A fitted model's guesses for possibly hypothetical materials

Calculations on Cs2RaFeF6 in Fm-3m with ML-r²SCAN+U and HSE06 yield an εs of 9.7.
Calculations on SnSb3 in Fmmm with ML-r²SCAN+rVV10 yield a plasma frequency ωp of 7.82 eV.